Machine-learning estimates, not calculations

* 3C-SiC, one Ti atom in place of a host C atom as a nearest neighbour of the Ge-on-Si substitution: estimated HSE06 (remark: shallow levels aren't counted) +1/0 charge-state transition energy above the VBM 0.91 eV
* cuprite Cu2O, Ta-on-Cu substitution immediately neighbouring one Ge atom in place of a host Cu atom: ML-predicted HSE06 (remark: shallow levels aren't counted) +2/+1 thermodynamic level (from VBM) 0.63 eV
* wurtzite GaN, Ca on Ga's site next to interstitial Co: ML-estimated HSE06 neutral-state association energy 3.51 eV
* C-type Sc2O3, C occupying one Sc site and a single Si atom replacing Sc side by side: ML-HSE06 neutral binding energy 2.73 eV
* HfZrO4 (space group Pc), carbon in place of one oxygen atom next to an extra, interstitial manganese atom, an ordered alloy: ML-HSE06 binding energy (attraction positive) for C_O(-1) + Mn_i(+1) → C_O–Mn_i(0) 2.19 eV
* quartz (SiO2) (space group P3221), nearest-neighbour pair of an interstitial F atom and substitutional Nb on the Si site: ML-estimated HSE06 (remark: shallow levels aren't counted) -1/-2 level relative to the VBM 6.96 eV
* HfO2 (space group Pca21), interstitial Cr diffusion, polar orthorhombic, charge +6: estimated HSE06 migration energy 2.51 eV
* monoclinic ZrO2, substitutional Mg on the Zr sublattice beside Lu substituting for Zr: ML-HSE06 binding energy for Lu_Zr(-1) + Mg_Zr(-2) → Lu_Zr–Mg_Zr(-3) -0.27 eV
* diamond cubic Si (space group Fd-3m), first-neighbour pair formed by the Ni interstitial and Si at an interstitial site: ML-HSE06 (remark: shallow levels aren't counted) E(0/-1) − E_VBM 1.04 eV
* wurtzite AlN (space group P63mc), complex of Sn at an Al site and a H_i interstitial: surrogate HSE06 neutral complex dissociation energy 3.39 eV
* zincite (ZnO), C_O substitutional defect and an extra Zn atom between lattice sites on neighbouring sites: ML-estimated HSE06 energy lowering upon pairing, C_O(-1) + Zn_i(+2) + e⁻ → C_O–Zn_i(0) 2.17 eV
* Al2O3, Ta(i) carrying total charge +5, θ-phase: surrogate HSE06 migration energy 2.54 eV